The (11-21) surface of Ta5Si3 (P63/mcm) was studied in ML-r2SCAN, where its DFT-r2SCAN NH₂ adsorption energy equals -1.57 eV.
The (331) face of ZnAgZr₂ (Fm-3m) was studied in an ML model of the study of adsorption in HSE06+D4 (starting from r2SCAN's structures), where its E_ads of OH (HSE06+D4) equals -2.31 eV.
Within ML-r2SCAN, the (110) face of AlIrNiNb (I-4m2) is found to have an E_ads(O) from r2SCAN of -1.64 eV.
Within an ML model of the study of adsorption in HSE06+D4 (starting from r2SCAN's structures), the (112) face of Zn₂Au₂La (P4/nmm) is found to have an E_ads of HCOO (HSE06+D4) of -2.86 eV.
The (10-10) face of Zn₃Rh₃Sb (R-3m) was studied in an ML model of the study of adsorption in HSE06+D4 (starting from r2SCAN's structures), where its sulfur adsorption energy E_ads at the HSE06-D4 level equals -1.44 eV.
Within ML-RPBE, the (01-11) face of Ru₃Ir₂ (P-3m1) is found to have a CH₃ adsorption energy (RPBE) of 0.61 eV.
Within ML-RPBE, the (001) surface of Li3CaMn4 (P4/mmm) is found to have a Cl adsorption energy (RPBE) of -2.48 eV.
The (100) face of RuAgF₇ (P2₁/c) was studied in an ML model of the study of adsorption in HSE06 (starting from r2SCAN+rVV10's structures), where its CO adsorption energy (HSE06) equals -0.20 eV.
Within an ML model of the study of adsorption in HSE06+D4 (starting from r2SCAN+rVV10's structures), the (100) face of Bi₂MoO₁₀Te₂ (C2/c) is found to have a hydrogen adsorption energy E_ads at the HSE06-D4 level of 0.08 eV.
Within ML-RPBE, the (131) face of TaCa₂Li₃O₆ (C2/m) is found to have a CO adsorption energy (RPBE) of -0.44 eV.
Within ML-RPBE, the (001) face of In₈Ag₃Zn₃ (Immm) is found to have a S adsorption energy (RPBE) of -0.46 eV.
Within ML-BEEF-vdW, on RPBE's structures, the (11-21) face of SnAgGd (P-62m) is found to have an E_ads of CH₃ (BEEF-vdW) of 0.33 eV.
The (0001) face of Zn₁₅Gd₂Mn₂ (R-3m) was studied in ML-RPBE, where its CH₃ adsorption energy (RPBE) equals 0.68 eV.
The (110) face of Zr₂Ge₃ (C2/c) was studied in ML-RPBE, where its O adsorption energy (RPBE) equals -0.86 eV.
The (100) face of periclase (MgO) was studied in an ML model of the study of adsorption in HSE06+D4 (starting from r2SCAN's structures), where its E_ads of OH (HSE06+D4) equals 2.21 eV.
The (010) face of CaSrBa₃ (Cmcm) was studied in ML-RPBE, where its CO adsorption energy (RPBE) equals -1.15 eV.